Approximate values from a learned model for real and hypothetical materials (not simulated directly).

With ML-r2SCAN+U, we obtain for tetragonal GaRhNbO6 (P4_2nm) a bandgap pressure coefficient α_P of -2 meV/GPa.
With ML-r2SCAN+rVV10, we obtain for monoclinic Na3Tl3GeBr7Cl (C2/m) an electron density-of-states effective mass of 0.74 m0.
Calculations on trigonal AcScTeO6 (P312) with ML-r2SCAN yield a modulus of elasticity of 141 GPa.
With ML-r2SCAN, we obtain for La8Zn2SbAs (C2/m) a net magnetic moment μ of 0.043 Bohr magnetons per atom.